BaO₆TeTi (P-31c, no. 163) was studied in ML-r2SCAN, where its average electron effective mass equals 1.16 mₑ.
Within ML-r2SCAN, C₁₂H₈CoN₄O₂ (I2₁2₁2₁, no. 24) is found to have an average electron effective mass of 9.5 mₑ.
Within ML-r²SCAN+rVV10, (TaH₃)₂·H₂O (P2₁/c, no. 14) is found to have an average electron effective mass of 0.80 mₑ.
AgCd₃CsO₄ (R3, no. 146) was studied in ML-r2SCAN, where its average electron effective mass equals 0.33 mₑ.
Within ML-r2SCAN, Zr2CoRhBi2 (Pm) is found to have an average electron effective mass of 2.02 mₑ.
Within ML-r²SCAN+U, InMgO₄Os (P-6m2, no. 187) is found to have an average electron effective mass of 2.00 mₑ.
Ag₆F₈Ni (P-31m, no. 162) was studied in ML-r2SCAN, where its average electron effective mass equals 0.45 mₑ.
BaNp₂O₇Rb₂ (I4/mmm, no. 139) was studied in ML-r2SCAN, where its average electron effective mass equals 5.5 mₑ.